Estimates, from a fitted model

Columns: ML-estimated energy gap [eV]; ML-estimated thermal conductivity λ [W/(m K)]; ML-estimated Debye temperature [K]
Cs3Sb1.15Bi0.85Cl9 | 2.81 0.315 150
GaAl2Sb3 | 1.35 16.3 290
Pr1.9Ho0.1O3 (space group No. 164) | 4.09 2.44 350
GaAlSe3 | 2.65 1.38 250
K1.63Na0.37CdSe2O6 | 4.74 1.17 290
AgGaSi2Se6 | 2.46 0.72 210
PrTm3S5.7Se0.3 | 2.24 1.30 270
Rb3As0.75P0.25W12O40 (space group No. 224) | 3.26 2.52 340
RbZrTlS3 (space group No. 63) | 1.79 0.73 190
SeP3O9 | 5.74 2.77 360
GaAs0.64P0.36 | 1.86 17.3 370
KTmSe2 | 3.22 2.90 240
Ga1.9P0.1Se0.15 | 0.99 11.3 260
K3ZnICl4 | 5.50 0.65 170
PrTaRuO6 | 0.94 2.79 390
K2AlCdBr7 | 4.22 0.426 130
Al2CaMnO6 | 2.31 3.94 670
NaCeGa4S8 | 2.61 1.25 280
ordered Mg0.2Cd0.8Te | 1.84 1.95 160
Sn0.89Ge0.11Se | 0.85 0.86 190
Bi0.5Sb1.5Se3 | 0.93 0.65 180
Sr4MoPd9O16 | 1.13 2.97 340
RbSnIBr2 | 1.85 0.377 130
Zn6Cl2O5 | 3.65 5.0 320
Na0.8K0.2Sb | 0.78 0.87 180
RbPt2PbF11 | 2.82 0.86 180
Cd0.95Cu0.05Te | 1.45 2.45 160
Ga2GeS3 | 2.31 2.87 270
K2Al3AgSe6 (space group No. 15) | 2.69 0.74 190
Ca3Al4H12O3 (space group No. 36) | 4.80 3.78 600
Ta4Cu5F30 | 4.10 1.80 240
Ba3Fe5Se6O12 | 2.15 2.02 270